ZnP2S6 in No. 15, F-on-S substitution, in the growth environment that most promotes this defect; ML-r²SCAN with HSE06 band edges (remark: further charges may be stable); midgap formation energy 1.17 eV
tetragonal HfO2, Nb-on-Hf substitution; ML-HSE06 (remark: further charges may be stable); ε(0/1+) − E_v 3.88 eV
FeLa(10-17) in No. 166; ML-RPBE; RPBE-calculated hydrogen adsorption energy ΔE_H* -0.59 eV
amorphous Ge0.26Si0.08Sb0.04Se0.14S0.48; ML-HSE06 (remark: a learned potential made the glass); predicted E_g excluding tail states 2.64 eV
Pd3P/ZnTe(110) Schottky contact; ML-r2SCAN; interface energy E_int 0.72 J/m^2
Sr3CoC3As3 in No. 176, Sr_i migration, ion charge: 2, path: the easiest; ML-HSE06 on a learned potential's paths; activation barrier for hopping 0.78 eV
Ru24Fe5 in No. 217; ML-r²SCAN, quasi-harmonic to first order; r2SCAN-calculated average linear thermal expansivity at T = 300 K 7.9 ppm/°C
body-centered tetragonal In, Ag as a dilute alloying solute; ML-r2SCAN; solution energy E_sol (elemental solute reference) 0.30 eV